Estimated by a model fitted to DFT

compound, space group, system, functional, migration barrier [eV]
tetragonal ZrO2, "P42/nmc, tetragonal", "S hopping between interstitial positions, tetragonal, q = +2", ML-estimated hybrid DFT (HSE06), 1.41
cubic In2O3, "Ia-3, cubic", "Co hopping between interstitial positions, bixbyite, q = 0", estimated DFT (r2SCAN), 0.55